These calculated values have been blurred a little, so none is exact

Calculations on a pair made of N replacing O and N replacing O in α-alumina with approximate HSE yield a (0/+) donor level above the valence band of 2.44 eV.

With approximate HSE, we obtain for a pair made of Mg replacing Ga and Zn replacing Ga in beta-gallium oxide a (2-/-) double acceptor level above the valence band of 1.68 eV.